Surrogate-model predictions

At the ML-estimated HSE06 level, the O monovacancy directly beside As on the O sublattice in m-HfO2 shows a binding energy (positive if they attract) (Fermi level at the conduction band's bottom) of 0.64 eV.
According to ML-HSE06, S on O's site next to interstitial Cr in rutile SnO2 [P42/mnm] has a stabilization energy of the pair in S_O(+4) + Cr_i(+3) → S_O–Cr_i(+7) of -2.39 eV.
According to estimated HSE06, the nearest-neighbour pair of Ti substituting for Al and substitutional Ba on the Al site in alpha-Al2O3 [R-3c] has a complex binding energy with E_F at the conduction band's bottom of -0.22 eV.
At the ML-estimated HSE06 level, a F atom occupying a Si site beside Bi substituting for C in 3C-SiC shows an equilibrium binding energy at mid-gap of 2.02 eV.